{"compound": "copper magnesium fluoride Cu₅Mg₃F₁₂", "space_group": "P-62m", "method": "ML-DFT (r2SCAN)", "F_vib(600 K) [meV atom⁻¹]": -103}
{"compound": "intermetallic Ca₂Pd₄Bi₃", "space_group": "Cmce", "method": "ML-DFT (r2SCAN)", "plasma frequency along the direction where it is highest [eV]": 3.58}
{"compound": "cerium cobalt arsenide CeCo₂As₂", "space_group": "I4/mmm", "method": "ML-DFT (r2SCAN)", "−Re(ε)/Im(ε) at a wavelength of 633 nm": 0.06}
{"compound": "intermetallic Sr₃RhAu", "space_group": "Fd-3m", "method": "ML-DFT (r2SCAN)", "remark": "probably metallic, and in good metals electrons carry most of the heat", "amorphous limit of the lattice thermal conductivity [W/(m·K)]": 0.328}
{"compound": "intermetallic Mg₁₆GaAl₁₂", "space_group": "Cm", "method": "ML-DFT (r2SCAN)", "remark": "probably metallic, and in good metals electrons carry most of the heat", "amorphous limit of the lattice thermal conductivity [W/(m·K)]": 1.02}
{"compound": "hafnium antimonide HfSb", "space_group": "I4₁/amd", "method": "ML-DFT (r2SCAN)", "smallest principal Drude plasma energy ħω_p [eV]": 2.77}
{"compound": "mercury hafnium oxide HgHfO₃", "space_group": "R3c", "method": "ML-DFT (r2SCAN)", "valence-band Fröhlich constant": 4.1}
{"compound": "scandium niobium oxide ScNbO₄", "space_group": "I4₁/amd", "system": "at 300 kelvin", "method": "ML-DFT (r2SCAN)", "volumetric heat capacity at constant volume [MJ/(m³ K)]": 2.42}
{"compound": "silver iridium silicide Ag₆IrSi", "space_group": "P4/mmm", "method": "ML-DFT (r2SCAN)", "reflectivity at the dip [%]": 50.0}
{"compound": "strontium yttrium palladium silicide SrYPd₂Si₂", "space_group": "P-3m1", "method": "ML-DFT (r2SCAN)", "elastic constant C12 [GPa]": 87}
{"compound": "I4/mcm Cr₅B₃(101) deposited on Fd-3m Si(111), lattice match 2", "method": "ML-r2SCAN+rVV10", "shortest interfacial contact distance [Å]": 2.04}
{"compound": "Y15Hf2Ti3Bi25", "space_group": "C2221", "method": "ML-r2SCAN+rVV10", "interconnect figure of merit ρλ [×10⁻¹⁶ Ω m²]": 44.9}